crystal; space group; system; functional; result
Rb₆ZnW₃O₁₃; P2/c; at T = 300 K; ML-r²SCAN; lattice thermal conductivity without isotope scattering 0.47 W/(m·K)
MgTa₄CoO₁₂; P1̄; at T = 300 K; ML-r²SCAN+U; lattice thermal conductivity without isotope scattering 5.4 W/(m·K)
MnGa₂Se₄; P4̄2m; -; ML-r²SCAN; isotopically pure average lattice thermal conductivity at 300 K (r2SCAN, BTE) 8.5 W/(m·K)
Ca3Al2As4; Pnnm; -; ML-r²SCAN+rVV10; isotopically pure average lattice thermal conductivity at 300 K (r2SCAN, BTE) 3.8 W/(m·K)
scheelite-type CaSeO₄; -; at T = 300 K; ML-r²SCAN; lattice thermal conductivity without isotope scattering 4.4 W/(m·K)
Y₆Sc₃Al₂InSe₁₈; P1; at T = 300 K; ML-r²SCAN+rVV10; lattice thermal conductivity without isotope scattering 0.86 W/(m·K)
AgCoPtO₄; Imma; at T = 300 K; ML-r²SCAN; lattice thermal conductivity without isotope scattering 9.3 W/(m·K)
GaS; R3̄m; at T = 300 K; ML-r²SCAN+rVV10; lattice thermal conductivity without isotope scattering 24.4 W/(m·K)
BaTi₂CoP₄O₁₆; C2/c; at T = 300 K; ML-r²SCAN; lattice thermal conductivity without isotope scattering 2.20 W/(m·K)
NaHP₂O₆; C2/c; at T = 300 K; ML-r²SCAN; lattice thermal conductivity without isotope scattering 2.31 W/(m·K)
Ba5ZrTa2O12; P63/mmc; at 300 K; ML-r²SCAN; lattice thermal conductivity without isotope scattering 1.99 W/(m·K)
In₂Ga₄O₉; P3̄c1; -; ML-r²SCAN; isotopically pure average lattice thermal conductivity at 300 K (r2SCAN, BTE) 7.2 W/(m·K)